At the ML-r2SCAN meta-GGA level, Ni4Sr3Si4 in Immm, No. 71 shows a spin polarisation of current of 14 %.